Neural-network predictions for materials that may not exist (not calculations)

We ran ML-r²SCAN on Zn4Sn3BiIrRh3 (space group P-1) and found that its plasma frequency is 3.61 eV.

We ran ML-r²SCAN on FeW7O16 (space group P-6m2) and found that its bulk modulus is 208 GPa.

We ran ML-r²SCAN on HfZr3Pd8 (space group R3m) and found that its energy of formation is -0.63 eV per atom.

We ran ML-r²SCAN on PtP2O7 (space group P-1) and found that its hole mass is 3.9 m_e.

When a neutral Ba vacancy (V_Ba) in Ba2RaH2 (space group I4/mmm) (Ba-rich) is calculated with ML-r²SCAN, the defect formation energy is 1.35 eV.

We ran ML-r2SCAN+rVV10 on Cs2PaI6 (space group Fm-3m) and found that its estimated band gap is 1.11 eV.

When AlBi2O7 (space group P2_1) is calculated with ML-HSE06, the electronic permittivity is 5.51.

When a neutral Te vacancy (V_Te) in Ba3In2Te6 (space group I4/mmm) (Te-rich) is calculated with ML-r²SCAN, the defect formation energy is 1.29 eV.

We ran ML-r²SCAN on Mg5Au4Sc (space group P4/mmm) and found that its shear modulus is 31.4 GPa.

When K3Sc3PoTe5 (space group P2_1/m) is calculated with ML-HSE06, the estimated band gap is 1.33 eV.

We ran ML-PBEsol with spin–orbit coupling on Hf4BN3 (space group Pm-3m) and found that its resistivity at 300 K is 17.9 μΩ cm.

We ran ML-r²SCAN on amorphous Sn42S32In20Zn6 oxide (remark: a learned potential made the glass) and found that its static dielectric constant is 10.9.

When CoWZr (space group Fmm2) is calculated with ML-r²SCAN, the energy of formation is -0.06 eV per atom.

When C12H8B2I2 (space group C2/m) is calculated with ML-HSE06, the estimated band gap is 2.68 eV.

We ran ML-HSE06 with spin–orbit coupling on the Ge/Al0.625Ga0.375P0.75Sb0.25 interface, (001) orientation, at the in-plane lattice constant of In0.5625Al0.4375As (remark: this method failed a lab check) and found that its electron barrier from the first layer into the second is 0.27 eV.

When Na2CdSiS4 (space group I-4) is calculated with ML-r²SCAN, the mean electron mass is 0.34 electron masses.

We ran ML-r²SCAN on the (010) surface of AlTl4BTe5Se3 (space group Cm) and found that its ionization potential is 4.98 eV.

We ran ML-r2SCAN with HSE06 band edges on MgEr in contact with AlGaAs2 (001) (remark: this method failed a lab check; 4f levels left out) and found that its electron barrier is 0.52 eV.

We ran ML-r²SCAN on the (100) surface of MgIn2O4 (space group Fd-3m) and found that its ionization potential is 5.93 eV.

When YGe in contact with Ga2AsP (110) is calculated with ML-r²SCAN, the interface energy is -0.39 J/m².

When a Fm-3m Au (111) contact on Pbcn MgNb2O6 (010) is calculated with ML-r2SCAN+rVV10 with HSE06 band edges (remark: this method failed a lab check), the electron barrier is 1.77 eV.

When the Pb (001)/LiCl (110) interface is calculated with ML-r2SCAN+rVV10 with HSE06 band edges, the electron barrier is 3.83 eV.

We ran ML-HSE06 on glassy Al2O3-SiO2-La2O3 (21.4 mol% SiO2 and 5.4 mol% La2O3, balance Al2O3) (remark: a learned potential made the glass) and found that its estimated gap with tail states is 5.38 eV.

When NaNb10Bi6O10 (space group P4/mmm) is calculated with ML-r²SCAN, the estimated band gap is 0.00 eV.

When a film of Ia-3 Lu2O3 (100) on P-31m BaSb2O6 (10-11), fit 2 is calculated with ML-r2SCAN+rVV10 with HSE06 band edges, the valence offset (film less substrate) is 1.30 eV.

When the (01-12) surface of Na3Nd5Se8 (space group R-3m) is calculated with ML-r²SCAN, the work function is 2.82 eV.

When amorphous Sn78Zn14In8 oxide is calculated with ML-r2SCAN+rVV10 (remark: a learned potential made the glass), the formation energy is -1.72 eV/atom.

We ran ML-r2SCAN with HSE06's shift on glassy Nb2O5-doped HfO2 (8.1 mol% Nb2O5) (remark: a learned potential made the glass; this method failed a lab check) and found that its estimated Tauc gap is 4.43 eV.

We ran ML-r2SCAN+rVV10 on Li4HfTe4 (space group I-42m) (at 300 K) and found that its isotopically pure lattice thermal conductivity is 1.52 W/(m K).

We ran ML-r²SCAN on the (10-1) surface of TiHf8N12 (space group P21/m) and found that its ionization potential is 4.72 eV.

We ran ML-r2SCAN with HSE06 band edges on antisite Ge on the Ti sublattice (Ge_Ti) in NaGeTiS3 (space group Pnma) (in the growth that favours it most) (remark: further charges may be stable) and found that its formation energy with Fermi level in mid gap is 0.67 eV.

We ran ML-r2SCAN+rVV10 on glassy Ta0.76La0.24O1.08N0.78 (remark: a learned potential made the glass) and found that its formation energy is -2.47 eV/atom.